A fitted model's guesses for materials that may not exist

We ran ML-r²SCAN with HSE06's shift on amorphous Zr0.34Ti0.31Al0.2Si0.15O1.9 (remark: a learned potential made the glass; this method failed a lab check) and found that its predicted band gap energy by the Tauc method is 4.40 eV.